To the reader: each result here is what a machine-learned model estimates the named functional would give, not a calculation or measurement. Some random noise has been added.

We consider YGe (CrB type) on Ge(001) with substitutional B at the interface (remark: an idealized interface), for which the ML-predicted r2SCAN segregation energy per atom (most stable interface position minus a position inside the semiconductor) is -1.1 eV.
Estimated bulk-to-interface segregation energy for the C_Si substitutional defect at the buried interface of Y5Ge3-covered Si(111) (remark: an idealized interface) (ML-predicted r2SCAN): -1.5 eV.
In ML-predicted r2SCAN, the best-site segregation energy (interface minus semiconductor interior) associated with an interstitial Pd atom at the interface of SiGe(001) with an overlayer of Be (hcp) (remark: an idealized interface) is -1.88 eV.
As for Te on the Si sublattice at the TaRu (relaxed from COD 1523017)/Si(111) interface (remark: an idealized interface), the minimum segregation energy (interface minus semiconductor interior, at the most favourable site) with ML-predicted r2SCAN comes out at -2.22 eV.
